Machine-learning estimates, not calculations

According to ML-estimated HSE06 hybrid DFT, the complex formed by a C monovacancy and a Mo atom occupying a C lattice site in 4H-SiC [P6₃mc, #186] (remark: shallow levels aren't counted) has a (4+/3+) defect level below the bottom of the conduction band of 2.82 eV.
At the estimated HSE06 hybrid DFT level, Be on Hf's site next to F on O's site in HfO2 [Pca21] shows a binding energy of the complex for Be_Hf× + F_O• → (Be_Hf–F_O)• (isolated defects minus complex) of 0.73 eV.
According to ML-HSE06 hybrid DFT, W on Ga's site next to a vacancy of N in wurtzite GaN [P63mc] has a binding energy of the complex for Fermi energy at the valence band edge (isolated defects minus complex) of -2.04 eV.